Estimated by a model fitted to DFT

Cu₃TaS₄(100)/NaYS₂(101̄4) | ML-estimated r2SCAN+rVV10 | separation work 0.95 J m-2
P4/mcc NbTe4(110) on Cmcm Zr3AlN(010) | ML-estimated r2SCAN+rVV10 | separation work 3 J m-2
TiTe₂(0001)/Nb₅B₆(010) | ML-estimated r2SCAN+rVV10 | separation work 2.14 J m-2
P4/mmm TiAl(110) on P63/mmc VP(10-10) | ML-estimated r2SCAN+rVV10 | separation work 3.18 J m-2
Y₂C₃(110)/Os(0001) | ML-estimated r2SCAN+rVV10 | separation work 2.88 J m-2
ScB₂(112̄0)/Hf₂Ge(101) | ML-estimated r2SCAN+rVV10 | separation work 3.2 J m-2
ScNi₂(111)/cubic CdSe(111)A | ML-estimated r2SCAN+rVV10 (remark: this method failed a lab check: work of separation) | separation work 2.2 J m-2
Mo(110)/Co₂B(211) | ML-estimated r2SCAN+rVV10 | separation work 5.11 J m-2
RuO₂(101)/TiRe(100) | ML-estimated r2SCAN+rVV10 | separation work 4.41 J m-2
Ta₂AlC(0001)/WB(001) | ML-estimated r2SCAN+rVV10 | separation work 5.86 J m-2
I4/mmm Pa(110) on P63/mcm Y5Ge3(0001) | ML-estimated r2SCAN+rVV10 | separation work 2.5 J m-2
Fm-3m Rh2P(111) on I4/mmm Na2HgO2(001) | ML-estimated r2SCAN+rVV10 (remark: this method failed a lab check: work of separation) | separation work 0.72 J m-2
Bi₂Ru₂O₇(110)/MgTe₂(110) | ML-estimated r2SCAN+rVV10 (remark: this method failed a lab check: work of separation) | separation work 1.4 J m-2
TaS₂(0001)/RuSb₂(010) | ML-estimated r2SCAN+rVV10 (remark: this method failed a lab check: work of separation) | separation work 0.89 J m-2
KPrO₂(101̄4)/BaS(100) | ML-estimated r2SCAN+rVV10 | separation work 0.39 J m-2
Fm-3m ThP(100) on I4/mcm Hf2Si(001) | ML-estimated r2SCAN+rVV10 | separation work 2.83 J m-2
ZrGe(110)/BaSiN₂(010) | ML-estimated r2SCAN+rVV10 (remark: this method failed a lab check: work of separation) | separation work 0.77 J m-2
Nd₂O₃(0001)/RuSb₂(010) | ML-estimated r2SCAN+rVV10 | separation work 0.68 J m-2
Ni₃Si(110)/TaP(103) | ML-estimated r2SCAN+rVV10 | separation work 3.97 J m-2
Fm-3m YH2(110) on I-42m Cu2CdSiTe4(001) | ML-estimated r2SCAN+rVV10 (remark: this method failed a lab check: work of separation) | separation work 1.34 J m-2
Ca(100)/NbAs(001) | ML-estimated r2SCAN+rVV10 | separation work 2.26 J m-2
Na₂PtO₂(011)/4H SiC(101̄0) | ML-estimated r2SCAN+rVV10 | separation work 1.85 J m-2
P63/mcm Ti5Si3(10-10) on I4/mmm Hf3Te2(001) | ML-estimated r2SCAN+rVV10 | separation work 1.84 J m-2
SrCO₃(101)/LaBO₃(101) | ML-estimated r2SCAN+rVV10 | separation work 1.57 J m-2